# ML estimates for known or invented materials (not first-principles results)

C (P63/mmc), dilute O solute on C's site; ML-r2SCAN+rVV10; solution energy relative to the elemental solute 3.23 eV
Ga3O4 (P42/mnm), Hf dopant on a Ga site (Hf_Ga); ML-DD-RSH-CAM (remark: further charges may be stable); E(+/0) - E_VBM 4.12 eV